# Neural-network predictions for known or invented materials (not simulated directly)

SrCuF4 [Cmc2_1, no. 36]
functional: ML-r²SCAN
shear elastic modulus: 27.1 GPa

TaPt3 on top of InAlP2(110)
functional: ML-r2SCAN with HSE06 band edges
remark: this method failed a lab check
Schottky barrier height for electrons: 1.08 eV

TiPt8 on top of InP(100)
functional: ML-r²SCAN
interfacial energy: -0.01 J m-2

C11H15BF2 [P-1]
functional: ML-r2SCAN+rVV10
remark: without LO-TO splitting
top zone-centre optical mode: 3164 cm^-1

amorphous As18Ge19Sb14S40Se9
functional: ML-HSE
remark: a learned potential made the glass
estimated band gap excluding tail states: 2.13 eV

Hf3Pd4Bi4 [I-42m, no. 121]
functional: ML-r²SCAN
remark: without LO-TO splitting
top zone-centre optical mode: 181 cm^-1

K2NaTa3Si2O13 [I4/mmm]
functional: ML-r²SCAN
estimated bandgap energy: 3.28 eV

amorphous Ni70Co30 oxynitride with 32% N
functional: ML-r²SCAN
remark: a learned potential made the glass
static relative permittivity ε_r: 14.5

Mg(0001) on ZnO(10−10) (wurtzite structure)
functional: ML-r2SCAN+rVV10
remark: this method failed a lab check
work of separation: 1.65 J m-2

Hf7SiN8 [Fm-3m, no. 225]
functional: ML-r²SCAN
resistivity ρ at 300 K: 37.7 uOhm cm

Nb2O5 [P2/m], O migration by the vacancy mechanism, charge: -2, path: the easiest
functional: ML-r2SCAN on a learned potential's paths
migration barrier: 0.93 eV

molybdenum, Co at infinite dilution
functional: ML-r²SCAN
heat of solution ΔH_sol from the pure element: 0.89 eV

Cs2KAlF6 [Fm-3m, no. 225], Ca_Cs
functional: ML-r2SCAN with HSE06 band edges
remark: further charges may be stable
ε(+/0) − E_v: 7.95 eV

tetragonal ZnGeAs2(110) grown on orthorhombic Zn2SnO4(100) [spinel (110)], lattice match 2
functional: ML-r2SCAN+rVV10
remark: this method failed a lab check
work of separation: 1.29 J m-2

lithium tetraselenophosphate(101) slab [P-42_1c, no. 114], from the bulk band edges
functional: ML-r²SCAN
IP: 5.29 eV

Mg on top of c-BN(001)
functional: ML-r²SCAN
interfacial energy: 2.93 J m-2

MgAu2F8(100) slab [P2_1/c, no. 14], from the bulk band edges
functional: ML-HSE
IP: 10.64 eV

melt-quenched amorphous Se0.89As0.11
functional: ML-HSE
remark: a learned potential made the glass
estimated band gap excluding tail states: 2.18 eV

CaAl2Ge2O8(01-11) slab [P-3, no. 147]
functional: ML-r2SCAN+rVV10
IP: 7.18 eV

Mg7NiO8 [R3m, no. 160]
functional: ML-r2SCAN+U
bulk modulus B: 167 GPa

CsUO3 [Pm-3m, no. 221]
functional: ML-r2SCAN+U and HSE06
ε(0): 18.5

SrMgP3O2N5 [P21/c]
functional: ML-r²SCAN
ΔH_f: -1.55 eV/atom

amorphous As48Ti34B18 oxide
functional: ML-r2SCAN with HSE06's shift
remark: a learned potential made the glass; this method failed a lab check
estimated Tauc gap: 4.31 eV

AgCuZrSe3 [P2_1/m, no. 11], silver–zirconium anti-site defect pair, charge: 0
functional: ML-r²SCAN
formation energy of a close antisite pair: 1.76 eV